Within ML-r2SCAN meta-GGA, amorphous Si0.7P0.17Ba0.13O1.96 (remark: a learned potential made the glass) is found to have a static dielectric constant of 5.38. Within ML-r2SCAN meta-GGA, a-Al20.6Nb11.3Y3.5O64.5 (remark: a learned potential made the glass) is found to have a static dielectric constant of 14.1. amorphous Ge31Sb8S28Te33 was studied in ML-r2SCAN meta-GGA (remark: a learned potential made the glass), where its static dielectric constant equals 19.7. amorphous La0.5Hf0.32Pb0.1Si0.08O1.65 was studied in ML-r2SCAN meta-GGA (remark: a learned potential made the glass), where its static dielectric constant equals 21.9. Within ML-r2SCAN meta-GGA, amorphous Ta0.44Zr0.33Hf0.23O2.22 (remark: a learned potential made the glass) is found to have a static dielectric constant of 20.2. Within ML-r2SCAN meta-GGA, amorphous W0.71Si0.29O2.71 (remark: a learned potential made the glass) is found to have a static dielectric constant of 8.3. amorphous La54Ag46 oxynitride with 22% N was studied in ML-r2SCAN meta-GGA (remark: a learned potential made the glass), where its static dielectric constant equals 23.7. Within ML-r2SCAN meta-GGA, amorphous Si57Fe43 oxide (remark: a learned potential made the glass) is found to have a static dielectric constant of 6.32. Within ML-r2SCAN meta-GGA, amorphous Nb0.32Hf0.32Zr0.19W0.17O2.33 (remark: a learned potential made the glass) is found to have a static dielectric constant of 17.5. amorphous Ge77Ni23 oxide was studied in ML-r2SCAN meta-GGA (remark: a learned potential made the glass), where its static dielectric constant equals 7.06. amorphous boron-carbon-nitrogen-hydrogen (23 at.% B, 12 at.% C, 26 at.% N and 39 at.% H, density 2.007 g/cm³) was studied in ML-r2SCAN meta-GGA (remark: a learned potential made the glass), where its static dielectric constant equals 5.36. Within ML-r2SCAN meta-GGA, amorphous Fe68Hf32 oxide (remark: a learned potential made the glass) is found to have a static dielectric constant of 17.0. amorphous Zn91B9 oxynitride with 81% N was studied in ML-r2SCAN meta-GGA (remark: a learned potential made the glass), where its static dielectric constant equals 14.2. amorphous Ge45Sb6Se38S11 was studied in ML-r2SCAN meta-GGA (remark: a learned potential made the glass), where its static dielectric constant equals 20.4. Within ML-r2SCAN meta-GGA, amorphous In0.62Ge0.29Ga0.09O1.65 (remark: a learned potential made the glass) is found to have a static dielectric constant of 13.5. Within ML-r2SCAN meta-GGA, amorphous aluminum strontium hafnium oxynitride (Sr/(Al+Sr+Hf) = 0.27, Hf/(Al+Sr+Hf) = 0.14, N/(N+O) = 0.46) (remark: a learned potential made the glass) is found to have a static dielectric constant of 12.3. amorphous Si68Al18Hf14 oxynitride with 23% N was studied in ML-r2SCAN meta-GGA (remark: a learned potential made the glass), where its static dielectric constant equals 7.13. Within ML-r2SCAN meta-GGA, amorphous Ga0.4Te0.33Se0.27 (remark: a learned potential made the glass) is found to have a static dielectric constant of 14.3. Within ML-r2SCAN meta-GGA, amorphous Nb0.52Si0.48O2.26 (remark: a learned potential made the glass) is found to have a static dielectric constant of 9.8. amorphous silicon-hydrogen (64 at.% Si and 36 at.% H, density 1.927 g/cm³) was studied in ML-r2SCAN meta-GGA (remark: a learned potential made the glass), where its static dielectric constant equals 10.7. Within ML-r2SCAN meta-GGA, amorphous Sb0.31Te0.16Se0.53 (remark: a learned potential made the glass) is found to have a static dielectric constant of 31.3. Within ML-r2SCAN meta-GGA, amorphous Ta47Hf41Ti12 oxide (remark: a learned potential made the glass) is found to have a static dielectric constant of 19.2. amorphous Zr0.14As0.13Te0.47Se0.26 was studied in ML-r2SCAN meta-GGA (remark: a learned potential made the glass), where its static dielectric constant equals 23.2. Within ML-r2SCAN meta-GGA, amorphous Ga0.42In0.19Te0.18Se0.21 (remark: a learned potential made the glass) is found to have a static dielectric constant of 21.8. amorphous Hf28Sb5Te50Se17 was studied in ML-r2SCAN meta-GGA (remark: a learned potential made the glass), where its static dielectric constant equals 22.0. amorphous Si86Ba14 oxynitride with 50% N was studied in ML-r2SCAN meta-GGA (remark: a learned potential made the glass), where its static dielectric constant equals 8.0. Within ML-r2SCAN meta-GGA, amorphous Sn0.85Ga0.15O1.93 (remark: a learned potential made the glass) is found to have a static dielectric constant of 14.3. Within ML-r2SCAN meta-GGA, amorphous Si0.9Hf0.08Ga0.02O1.99 (remark: a learned potential made the glass) is found to have a static dielectric constant of 4.40. amorphous Te60Si28Fe12 oxide was studied in ML-r2SCAN meta-GGA (remark: a learned potential made the glass), where its static dielectric constant equals 13.8. Within ML-r2SCAN meta-GGA, amorphous Zn0.37Ga0.36Zr0.19In0.08O1.41 (remark: a learned potential made the glass) is found to have a static dielectric constant of 14.9. amorphous Si0.23As0.22Sb0.05Te0.5 was studied in ML-r2SCAN meta-GGA (remark: a learned potential made the glass), where its static dielectric constant equals 15.1. Within ML-r2SCAN meta-GGA, amorphous Ge21Sb18Te61 (remark: a learned potential made the glass) is found to have a static dielectric constant of 38.3.